Estimated by a model fitted to DFT

When TaN(10-11) (P-62m) deposited on TiSi2(021) (Cmcm) is calculated with ML-predicted r2SCAN+rVV10, the work of separation is 2.6 J/m^2. We ran ML-predicted r2SCAN+rVV10 on Ni2B(101) deposited on TiSi2(001) (Fddd) and found that its work of separation is 4.03 J/m^2. We ran ML-predicted r2SCAN+rVV10 on NbPd3(112) deposited on Ru(0001) and found that its work of separation is 5.13 J/m^2. We ran ML-predicted r2SCAN+rVV10 on NiSi(011) deposited on CaZn2As2(10-11) (remark: this method failed a lab check: work of separation) and found that its work of separation is 1.45 J/m^2. When Ta(100) deposited on KHgF3(100) is calculated with ML-predicted r2SCAN+rVV10 (remark: this method failed a lab check: work of separation), the work of separation is 4.57 J/m^2. We ran ML-predicted r2SCAN+rVV10 on ZrAl3(001) deposited on rhombohedral CuAlO2(01-12) (remark: this method failed a lab check: work of separation) and found that its work of separation is 1.72 J/m^2. When C2/m NbAs2(20-1) on Pm-3m NbRh3(100) is calculated with ML-predicted r2SCAN+rVV10, the work of separation is 3.58 J/m^2. We ran ML-predicted r2SCAN+rVV10 on an Al(001) coating on HfO2(001) (tetragonal zirconia type) (remark: this method failed a lab check: a work of adhesion's change between two substrates) and found that its work of separation is 1.13 J/m^2. When Rh(111) on V-ended V3Si(001) (A15 structure) is calculated with ML-predicted r2SCAN+rVV10 (remark: this method has passed no lab check, and failed one on pairs that react), the work of separation is 5.03 J/m^2. We ran ML-predicted r2SCAN+rVV10 on a Co(0001) coating on MnP-type IrSi(011) (remark: this method has passed no lab check, and failed one on pairs that react) and found that its work of separation is 3.52 J/m^2. When PdTe2(0001) deposited on Y2Si2O7(010) is calculated with ML-predicted r2SCAN+rVV10 (remark: this method failed a lab check: work of separation), the work of separation is 0.52 J/m^2. When a Ba(110) coating on Sn-ended 211 MAX-type Ti2SnC(0001) is calculated with ML-predicted r2SCAN+rVV10 (remark: this method has passed no lab check, and failed one on pairs that react), the work of separation is 2.06 J/m^2. We ran ML-predicted r2SCAN+rVV10 on RuAl(110) deposited on SrF2(110) (remark: this method failed a lab check: work of separation) and found that its work of separation is 0.61 J/m^2. We ran ML-predicted r2SCAN+rVV10 on Pd(110) deposited on SrAu2O4(110) (remark: this method failed a lab check: work of separation) and found that its work of separation is 2.53 J/m^2. When FeNi3(100) deposited on Ti5Si3(10-10) is calculated with ML-predicted r2SCAN+rVV10, the work of separation is 5.35 J/m^2. When BiNbO4(010) deposited on CuInSe2(103) is calculated with ML-predicted r2SCAN+rVV10, the work of separation is 0.49 J/m^2. We ran ML-predicted r2SCAN+rVV10 on Pm-3m NbRh3(110) on Fm-3m Ni(100) and found that its work of separation is 4.28 J/m^2. We ran ML-predicted r2SCAN+rVV10 on I23 Bi12GeO20(100) on Fm-3m K2SnCl6(100) and found that its work of separation is 0.32 J/m^2. We ran ML-predicted r2SCAN+rVV10 on a Hf(0001) coating on FeSi-type CoSi(110) (remark: this method has passed no lab check, and failed one on pairs that react) and found that its work of separation is 3.91 J/m^2. When Mo(100) deposited on Al(111) is calculated with ML-predicted r2SCAN+rVV10, the work of separation is 4.45 J/m^2. We ran ML-predicted r2SCAN+rVV10 on GaSb(110) deposited on InN(11-20) and found that its work of separation is 1.36 J/m^2. When Tc(0001) deposited on ZrGe2(001) is calculated with ML-predicted r2SCAN+rVV10, the work of separation is 3.34 J/m^2. We ran ML-predicted r2SCAN+rVV10 on Ir(100) deposited on LiAlSi(110) (remark: this method failed a lab check: work of separation) and found that its work of separation is 4.92 J/m^2. When PtCoO2(0001) deposited on CoSi2(111) is calculated with ML-predicted r2SCAN+rVV10, the work of separation is 5.56 J/m^2.